| formula | symmetry | functional | intrinsic resistivity at 300 K [μΩ·cm] |
|---|---|---|---|
| YBeGe | P63/mmc | ML-PBEsol | 20 |
| Cu$_3$Mg | Pm$\bar{3}$m, no. 221 | ML-PBEsol+SOC | 3.4 |
| In2AsS | P4/mmm | ML-PBEsol | 16 |
| Mg$_5$Ni$_2$ | C2/c, no. 15 | ML-r²SCAN | 14 |
| Hg$_2$SeS | Cmmm, no. 65 | ML-r²SCAN | 73 |
| TiOs$_3$B$_8$ | P6$_3$/mmc, no. 194 | ML-PBEsol | 11 |
| Ca$_2$AuGe$_3$ | P6/mmm, no. 191 | ML-r²SCAN | 43 |
| Nb$_6$GaFe$_6$Si$_5$Ni$_6$ | P3m1, no. 156 | ML-PBEsol | 135 |